Machine-learning estimates for materials that may not exist (not first-principles results):

Formula; Space group; Method; Highest longitudinal-optic mode frequency at the Brillouin zone centre [cm-1]
Li2B3O4N; I-4m2; ML-r2SCAN; 1325
BaGeF; R-3m, No. 166; ML-r2SCAN; 305
Fr3K3Cr2F12; Fm-3m, No. 225; ML-r2SCAN+U; 564
ordered AgBiTe0.5S1.5; C2, No. 5; ML-r2SCAN; 277
KCrCoSe3S3; P21/m; ML-r2SCAN; 432
AgBF4; Pnma; ML-r2SCAN; 1182
Sr3Ga3SbSi2O14; P21/c, No. 14; ML-r2SCAN; 1033
CaZnTe2; P-4m2, No. 115; ML-r2SCAN+rVV10; 246
Cs3Al2H9; R-3c, No. 167; ML-r2SCAN+rVV10; 1593
SrAl2SiO6; Cc, No. 9; ML-r2SCAN; 1085
SiNbN3; Cc; ML-r2SCAN; 1131
LuAl2Bi3O9; Pnma, No. 62; ML-r2SCAN; 752
NaHgPO4; P-421m, No. 113; ML-r2SCAN+rVV10; 1149
Ba2GeO4; Pnma; ML-r2SCAN; 785
BaCoNb2O7; P21/c; ML-r2SCAN+U; 854
CdP8O19; Pnma; ML-r2SCAN+rVV10; 1421